Output of a DFT surrogate.

Compound  Space group  Method  Hole eff. mass [mₑ]
Ba3TiZn2O7  Pnma, no. 62  ML-r2SCAN  2.64
O18H13Cl  P-1, no. 2  ML-r2SCAN+rVV10  30.1